The numbers that follow are not calculations or measurements: all are machine-learned estimates of what the specified method would give. Some random noise has been added.

Turning to a calcium-for-silicon substitution complexed with a nickel-for-silicon substitution (Ca_Si–Ni_Si) in zinc-blende SiGe (F-43m, ordered mixed crystal), the surrogate hybrid DFT (HSE06) complex binding energy (neutral pair from neutral constituents, energy cost of separating the pair) amounts to 0.46 eV.
Using surrogate hybrid DFT (HSE06), we find that the E<sub>b</sub> (positive means attraction) for neutral pair from neutral constituents for P on Si's site next to Pd on Si's site in zinc-blende SiGe (F-43m, an ordered alloy) is 1.6 eV.
At the surrogate hybrid DFT (HSE06) level, the binding energy (positive if they attract) (between neutral defects) for the palladium interstitial neighboring the tantalum interstitial in Si is 1.0 eV.
In the case of the complex formed when platinum at an interstitial site joins the vacancy-dopant cluster AsV in diamond cubic silicon, the attachment energy (one extra neutral interstitial joining a neutral cluster, positive if bound) from surrogate hybrid DFT (HSE06) is about 4.7 eV.
The surrogate hybrid DFT (HSE06) data give the interstitial trapping energy (energy before capture minus energy after, neutral charge states throughout) for an interstitial iron atom added to a vacancy whose nearest neighbours include two N in diamond cubic Si (Fd-3m) as about 1.4 eV.
The E<sub>bind</sub> (positive = bound) for neutral pair from neutral constituents for the H–Na complex (H<sub>i</sub>–Na<sub>i</sub>) in diamond-cubic Ge, according to surrogate hybrid DFT (HSE06), is 1.0 eV.
In the case of an interstitial zinc atom added to the vacancy-centred P2V cluster in diamond-cubic Ge (remark: all defects neutral), the stepwise interstitial binding energy from surrogate hybrid DFT (HSE06) is 4.36 eV.
